MgMnGeO3 in Cm was studied in ML-r²SCAN+U and HSE06, where its low-frequency dielectric constant equals 9.5. Within ML-r²SCAN+U, with HSE06's ε∞, monoclinic Gd2InO6 in C2/m is found to have a low-frequency dielectric constant of 14.4.